These calculated values have been blurred a little, so none is exact

approximate HSE06 run on beta-Si3N4 [P63/m], O on N's site next to a vacancy of Si (remark: the host may rearrange around O_N–v_Si(-1); O_N–v_Si can rearrange into a lower defect) finished: transition level (-3/-1) below E_c = 3.47 eV
approximate HSE06 run on m-ZrO₂, C_{O}-Ta_{Zr} complex (remark: the host may rearrange around C_O–Ta_Zr(+7); C_O–Ta_Zr(+7) may not be converged) finished: transition level (+5/+7) below E_c = 2.91 eV